Rough figures, taken from calculations and perturbed at random

## polar orthorhombic HfO₂, vacancy-assisted diffusion of substitutional tungsten on hafnium sites, charge state -2
approximate DFT-r2SCAN results
migration barrier height along [1 0 0]: 2.91 eV